Properties predicted by machine learning for possibly hypothetical materials (not calculations):

When Ge$_{26}$Si$_{8}$Te$_{66}$ glass is calculated with an ML model of a learned potential, the density (d) is 5.04 g/cm3.
We ran an ML model of a learned potential on 63MgO·21.2Al$_{2}$O$_{3}$·15.8Ta$_{2}$O$_{5}$ glass and found that its density (d) is 4.71 g/cm3.
When amorphous As61La39 oxynitride with 8% N is calculated with an ML model of a learned potential, the density (d) is 4.92 g/cm3.
We ran an ML model of a learned potential on Ga$_{30}$Si$_{13}$Te$_{23}$Se$_{34}$ glass and found that its density (d) is 4.38 g/cm3.
When amorphous Ti51Mg36Si13 oxide is calculated with an ML model of a learned potential, the density (d) is 3.69 g/cm3.
We ran an ML model of a learned potential on Al$_{11}$Te$_{11}$Se$_{78}$ glass and found that its density (d) is 4.23 g/cm3.
When amorphous Si58La42 oxide is calculated with an ML model of a learned potential, the density (d) is 4.16 g/cm3.
When non-crystalline SiTiOxNy (Si:Ti = 71:29, O:N = 80:20) is calculated with an ML model of a learned potential, the density (d) is 2.78 g/cm3.
When 76.5TiO$_{2}$·23.5Ga$_{2}$O$_{3}$ glass is calculated with an ML model of a learned potential, the density (d) is 4.38 g/cm3.
When Si$_{0.88}$Y$_{0.12}$O$_{1.248}$N$_{0.461}$ glass is calculated with an ML model of a learned potential, the density (d) is 2.84 g/cm3.
When Ti$_{0.37}$La$_{0.36}$Si$_{0.27}$O$_{1.324}$N$_{0.331}$ glass is calculated with an ML model of a learned potential, the density (d) is 4.78 g/cm3.
We ran an ML model of a learned potential on Ta$_{0.7}$Si$_{0.3}$O$_{1.951}$N$_{0.266}$ glass and found that its density (d) is 5.60 g/cm3.
When Ge$_{44}$Sb$_{9}$Te$_{11}$Se$_{36}$ glass is calculated with an ML model of a learned potential, the density (d) is 4.95 g/cm3.
We ran an ML model of a learned potential on amorphous Si58Sr42 oxynitride with 35% N and found that its density (d) is 3.57 g/cm3.
When 63.9SiO$_{2}$·21.1Al$_{2}$O$_{3}$·15Y$_{2}$O$_{3}$ glass is calculated with an ML model of a learned potential, the density (d) is 3.09 g/cm3.
When 51.6Sc$_{2}$O$_{3}$·43.8TeO$_{2}$·4.7La$_{2}$O$_{3}$ glass is calculated with an ML model of a learned potential, the density (d) is 4.42 g/cm3.
We ran an ML model of a learned potential on Ge$_{2}$Si$_{3}$Se$_{80}$S$_{15}$ glass and found that its density (d) is 3.68 g/cm3.
When 81.7TeO$_{2}$·18.3Al$_{2}$O$_{3}$ glass is calculated with an ML model of a learned potential, the density (d) is 4.21 g/cm3.
We ran an ML model of a learned potential on Si$_{17}$Sb$_{3}$Te$_{63}$Se$_{17}$ glass and found that its density (d) is 4.74 g/cm3.
When Ga$_{6}$Si$_{3}$As$_{53}$Te$_{5}$Se$_{33}$ glass is calculated with an ML model of a learned potential, the density (d) is 4.46 g/cm3.
We ran an ML model of a learned potential on amorphous Si72Y19Sc9 oxynitride with 15% N and found that its density (d) is 3.07 g/cm3.
We ran an ML model of a learned potential on Si$_{0.87}$Y$_{0.13}$O$_{1.739}$N$_{0.131}$ glass and found that its density (d) is 2.62 g/cm3.
We ran an ML model of a learned potential on amorphous As84Al10Ta6 oxide and found that its density (d) is 3.70 g/cm3.
When amorphous Te19Se81 is calculated with an ML model of a learned potential, the density (d) is 4.50 g/cm3.
We ran an ML model of a learned potential on amorphous Ge33Si32Se35 and found that its density (d) is 4.01 g/cm3.
When Ga$_{20}$As$_{18}$Te$_{62}$ glass is calculated with an ML model of a learned potential, the density (d) is 5.28 g/cm3.
We ran an ML model of a learned potential on Si$_{0.76}$Al$_{0.12}$Ta$_{0.12}$O$_{1.286}$N$_{0.476}$ glass and found that its density (d) is 3.26 g/cm3.
When amorphous Ge30Si8S27Se35 is calculated with an ML model of a learned potential, the density (d) is 3.52 g/cm3.
When amorphous As12Ga17Se71 is calculated with an ML model of a learned potential, the density (d) is 4.39 g/cm3.
We ran an ML model of a learned potential on Al$_{0.54}$Si$_{0.39}$Sr$_{0.07}$O$_{1.146}$N$_{0.342}$ glass and found that its density (d) is 2.93 g/cm3.
When non-crystalline SiTaOxNy (Si:Ta = 53:47, O:N = 86:14) is calculated with an ML model of a learned potential, the density (d) is 4.66 g/cm3.
We ran an ML model of a learned potential on As$_{16}$Sb$_{5}$S$_{79}$ glass and found that its density (d) is 2.62 g/cm3.